Learned estimates of DFT results for possibly hypothetical materials (not first-principles results).

Formula; Symmetry; Functional; Bulk modulus B0 [GPa]
Sr16ZnFe12Co3O48; P-1, #2; ML-r2SCAN+U; 151
Y8PtGa2; C2/m; ML-r²SCAN; 55
Mg2(PO4)F; I41/amd, #141; ML-r2SCAN+U; 128
Na6Sn2(EuO3)4(SO4); Fd-3, #203; ML-r²SCAN; 95